This document contains no calculations or measurements, only machine-learned estimates of what each named method would give. Some random noise has been added.

According to ML-HSE06, the pair binding strength (energy by which the neutral pair lies below its separate neutral constituents) for one P atom in place of a host S atom paired with the Sc-on-Mo substitution at nearest-neighbour distance in bulk 2H-MoS2 equals 0.0 eV.
If ML-r2SCAN is used for the Ag(001)/C40-type NbSi2(11-21) interface after the addition of O impurities at 1.2e15 cm⁻² (remark: not checked against measurements), the resulting relaxed work of separation is 0.4 J/m2.
Entry for the Ni_Si substitutional defect as a nearest neighbour of the C-on-Ge substitution in SiGe (F-43m): ML-HSE06 neutral-pair binding energy (positive when the pair is more stable than its separate neutral parts) = 0.3 eV.
Next is an interstitial Ag atom adjacent to Y at a site normally held by B in cubic BN, where ML-HSE06 puts the pair binding strength (energy by which the neutral pair lies below its separate neutral constituents) at about 1.47 eV.
Note that the ML-r2SCAN interface segregation energy for substitutional Te on the Si site at the interface that Si(111) forms with TaB2 (remark: an idealized interface) is about -1.6 eV.
The ML-r2SCAN interface segregation energy (referenced to the dopant inside the semiconductor, negative if the best interface site attracts it) for the Si_Ge substitutional defect placed at the amorphous Al2Si2O7-on-Ge(001) interface (remark: an idealized interface; a learned potential made the glass) is -2.70 eV.
Q: What is the ML-r2SCAN dopant segregation energy (best interface site relative to the semiconductor interior, negative if the interface is preferred) for one Nb atom in an interstitial position sitting between the NbGe2 film and the SiGe(110) surface (remark: an idealized interface)? A: -2.8 eV.
Estimated pair stabilization energy (energy saved by combining two neutral defects into a neutral complex) for the first-neighbour pair formed by Cl on a host lattice site and a vacant lattice site in Ge (ML-HSE06): about 2.0 eV.
The table lists the ML-r2SCAN dopant segregation energy for interstitial C at the Ge(001) face beneath a layer of Nb5Si3 (remark: an idealized interface) as about -3.6 eV.
With exchange and correlation described by ML-HSE06, the neutral-state binding energy for the nearest-neighbour pair of As at a site normally held by Si and an extra vanadium atom between lattice sites in hafnon, HfSiO4 is about 1.19 eV.
Next is a single C interstitial located at the Ge(110)/CoSi2 boundary (remark: an idealized interface), where ML-r2SCAN puts the segregation energy (dopant energy at the best interface site minus that inside the semiconductor) at -1.7 eV.
Applied to an extra Ta atom between lattice sites placed at the WGe2-on-Si(001) interface (remark: an idealized interface), ML-r2SCAN gives the interfacial segregation energy (energy at the preferred interface site, taking the semiconductor interior as zero) as -2.3 eV.
Property: relaxed interfacial work of separation; system: the Cu(001)/ζ-Fe2N-type V2C(111) interface after the addition of an amount of F equivalent to 3/4 ML (remark: this method has passed no lab check, and failed one on pairs that react); ML-r2SCAN+rVV10 value: 0.6 J/m².
ML-r2SCAN predicts the segregation energy per dopant atom for the As_Ge substitutional defect located at the Ge(110)/ZrC boundary (remark: an idealized interface) to be -1.5 eV.
Applied to an overlayer of W(110) on rhombohedral perovskite-type LaAlO3(10-14) with 1.1e15 atoms/cm² of Si at the buried interface (remark: this method failed a lab check: a work of adhesion's change between two substrates), ML-r2SCAN+rVV10 gives the work of separation after relaxation as 2.08 J/m2.
